compound	symmetry	system	method	remark	result
Al0.4375In0.5625As/Ga0.25Al0.75As0.875P0.125 heterojunction, strained to Zn0.1875Cd0.8125Se (001)	-	-	ML-HSE06+SOC	this method failed a lab check	E_c(Ga0.25Al0.75As0.875P0.125) - E_c(In0.5625Al0.4375As) 0.23 eV
Mg (magnesium)	No. 194	dilute Sn impurity	ML-DFT-r2SCAN	-	ΔH_sol (elemental solute reference) -0.31 eV